compound	symmetry	method	formation energy per atom [eV per atom]
InPt₂Th₅	I4/mcm	ML-r²SCAN	-0.72
ordered Ca₀.₅Sr₀.₅Pd₂Al₄	I4/mmm	ML-r²SCAN	-0.69
Os₃Zr₂Sb₂	R3m	ML-r²SCAN	-0.44
Y2ScAlS6	R3	ML-r²SCAN	-2.01